Rough figures, taken from calculations and perturbed at random.

Approximate DFT-r2SCAN E_seg (relative to bulk Si0.5Ge0.5) for substitutional Se on Ge or Si sites at the Si0.5Ge0.5/Si(001) interface (0.84×10¹⁴ per cm²) (remark: the alloy is an ordered stand-in): about -0.07 eV.
At the approximate DFT-r2SCAN level, the E_seg (from bulk Ge) for Li as an interstitial at the interface of Ge on Si0.25Ge0.75(001) (0.79×10¹⁴ per cm²) (remark: the alloy is an ordered stand-in) is about 0.0 eV.
If approximate r2SCAN with HSE06 band edges is used for HfPt3 on an AlGaN2(0001) substrate (remark: this method failed its lab check), the resulting EF − Ev at the interface is 2.4 eV.
The unrelaxed work of separation W_sep for a Pt(111) contact to single-layer PtSe2, according to approximate r2SCAN+rVV10, is about 2.08 J/m2.
We report the approximate DFT-r2SCAN segregation energy normalized by the number of defects for a Σ9(221) grain boundary in Ir with H at interstitial sites 1 and 3 as about -0.06 eV.
Q: What is the approximate r2SCAN+rVV10 with HSE06 band edges EF − Ev at the interface for monolayer GaTe on TiSe2 (remark: this method failed a lab check: a barrier's change between two contacts, against spectra)? A: -0.11 eV.
Applied to a-Ti0.50(Si,Ge)0.50/Si0.5Ge0.5 contact sample no. 3 with Ga_Ge at film site no. 13 (8 Ti + 1 Si coordination), approximate r2SCAN (VASP, relaxed, k points: 4) gives the change in electron Schottky barrier height as -0.09 eV.
With the approximate DFT-r2SCAN functional, the formation energy of a vacancy for migration of the Sn_Nb–V_Nb pair in niobium metal works out to 2.7 eV.
